Estimated by a model fitted to DFT

ML-r2SCAN+rVV10 run on TiN(001) on CaCO3(10−14) (calcite structure) (remark: this method failed a lab check: a work of adhesion's change between two substrates) finished: work of separation = 0.77 J/m^2
ML-r2SCAN+rVV10 run on Ir2Si(010) grown on Ti(10-11) finished: work of separation = 5.57 J/m^2
ML-r2SCAN+rVV10 run on KF(100) grown on AlGaN2(100) [wurtzite (11-20)] finished: work of separation = 1.22 J/m^2
ML-r2SCAN+rVV10 run on Sr(001)–rhenium trioxide-type ReO3(110) interface (remark: this method has passed no lab check, and failed one on pairs that react) finished: work of separation = 2.24 J/m^2
ML-r2SCAN+rVV10 run on Co(0001)–fluorite-type ThO2(110) interface (remark: this method failed a lab check: a work of adhesion's change between two substrates) finished: work of separation = 1.09 J/m^2
ML-r2SCAN+rVV10 run on AcH2(110) grown on Ba2CaWO6(112) (remark: this method failed a lab check: work of separation) finished: work of separation = 1.2 J/m^2
ML-r2SCAN+rVV10 run on HfSi(110) grown on Ca3BN3(110) (remark: this method failed a lab check: work of separation) finished: work of separation = 1.88 J/m^2
ML-r2SCAN+rVV10 run on CoGa3(001) grown on hexagonal C(0001) finished: work of separation = 0.35 J/m^2